Rough figures, taken from calculations and perturbed at random

## monoclinic ZrHfO4 (space group Pc), Al–Mg defect pair (Al_Zr–Mg_Hf), ordered alloy structure
approximate DFT-HSE06 results
remark: the host may rearrange around Al_Zr–Mg_Hf(-1); Al_Zr–Mg_Hf can rearrange into a lower defect
transition level above valence band (-1/-3): 1.57 eV

## α-Al2O3 (space group R-3c), C on O's site next to Si on Al's site
approximate DFT-HSE06 results
transition level above valence band (-1/-3): 7.93 eV

## Cu2O (space group Pn-3m), Mg on Cu's site next to N on O's site
approximate DFT-HSE06 results
remark: Mg_Cu–N_O(+1) has rearranged away from the named sites; Mg_Cu–N_O(0) has rearranged away from the named sites
transition level above valence band (+1/0): 0.27 eV

## diamond cubic Si, Au–C defect pair (Au_Si–C_Si)
approximate DFT-HSE06 results
remark: at or just beyond a band edge in HSE06
transition level above valence band (-1/-2): 1.62 eV